Surrogate-model predictions

Within ML-estimated r2SCAN+rVV10, Ho (101̄1)/RbDyO₂ (101̄1) (remark: this method failed a lab check: work of separation) is found to have a work of interfacial separation of 1.47 J m⁻².
Within ML-estimated r2SCAN+rVV10, LaMg₂ (111)/NdCd (111) is found to have a work of interfacial separation of 1.8 J m⁻².
Within ML-estimated r2SCAN+rVV10, Li (110) on TiC (110) (remark: this method has passed no lab check, and failed one on pairs that react) is found to have a work of separation (WoS) of 2.57 J m⁻².
AlF₃ (0001)/BeO₂H₂ (101) was studied in ML-estimated r2SCAN+rVV10, where its work of interfacial separation equals 1.16 J m⁻².
Within ML-estimated r2SCAN+rVV10, Cu₃Au (100)/V₂GaC (0001) is found to have a work of interfacial separation of 4.54 J m⁻².
Within ML-estimated r2SCAN+rVV10, TaAs₂ (101̄)/NdZn (111) is found to have a work of interfacial separation of 2.38 J m⁻².
Within ML-estimated r2SCAN+rVV10, ScAs (100)/YGe (001) is found to have a work of interfacial separation of 1.16 J m⁻².
Within ML-estimated r2SCAN+rVV10, La₂BiO₂ (101)/YVO₄ (100) (remark: this method failed a lab check: work of separation) is found to have a work of interfacial separation of 1.03 J m⁻².
F-43m InSb(100) on Immm Na2PtO2(010) was studied in ML-estimated r2SCAN+rVV10, where its work of interfacial separation equals 0.76 J m⁻².
Within ML-estimated r2SCAN+rVV10, TaB₂ (101̄1)/ZrNi₃ (0001) is found to have a work of interfacial separation of 3.82 J m⁻².
YIr₂ (111)/LuMg (100) was studied in ML-estimated r2SCAN+rVV10, where its work of interfacial separation equals 3.68 J m⁻².
Within ML-estimated r2SCAN+rVV10, Cu₆Sn₅ (100)/Ba₃MgNb₂O₉ (112̄0) (remark: this method failed a lab check: work of separation) is found to have a work of interfacial separation of 0.85 J m⁻².
Ir₂P (100)/YCo₅ (101̄0) was studied in ML-estimated r2SCAN+rVV10, where its work of interfacial separation equals 4.9 J m⁻².
Within ML-estimated r2SCAN+rVV10, Pnma Ir2Si(001) on Cmc21 Cs2S3(110) (remark: this method failed a lab check: work of separation) is found to have a work of interfacial separation of 0.86 J m⁻².
Pt(001) on GeO2(110) (rutile structure) was studied in ML-estimated r2SCAN+rVV10 (remark: this method failed a lab check: a work of adhesion's change between two substrates), where its work of separation (WoS) equals 1.13 J m⁻².
Within ML-estimated r2SCAN+rVV10, V (110) on CoSi₂ (111) (remark: this method has passed no lab check, and failed one on pairs that react) is found to have a work of separation (WoS) of 4.63 J m⁻².
Within ML-estimated r2SCAN+rVV10, cubic C (110)/LaLuO₃ (001) is found to have a work of interfacial separation of 2.53 J m⁻².
HfH₂ (112)/Ag₂BaSnS₄ (001) was studied in ML-estimated r2SCAN+rVV10 (remark: this method failed a lab check: work of separation), where its work of interfacial separation equals 1.59 J m⁻².
Within ML-estimated r2SCAN+rVV10, Au (111)/DyH₂ (110) is found to have a work of interfacial separation of 2.15 J m⁻².
K₂SnCl₆ (100)/KrF₂ (112) was studied in ML-estimated r2SCAN+rVV10, where its work of interfacial separation equals 0.17 J m⁻².
Fm-3m Co(100) on Fm-3m CaS(100) was studied in ML-estimated r2SCAN+rVV10 (remark: this method failed a lab check: work of separation), where its work of interfacial separation equals 1.15 J m⁻².
Within ML-estimated r2SCAN+rVV10, Y₂SiO₅ (201̄)/InVO₄ (010) is found to have a work of interfacial separation of 1.18 J m⁻².
Within ML-estimated r2SCAN+rVV10, PdCoO₂ (011̄5)/Y₅Ge₃ (0001) is found to have a work of interfacial separation of 4.04 J m⁻².
Within ML-estimated r2SCAN+rVV10, TaN (101̄0) (P6̄m2)/Sr₂Nb₅O₉ (001) is found to have a work of interfacial separation of 2.03 J m⁻².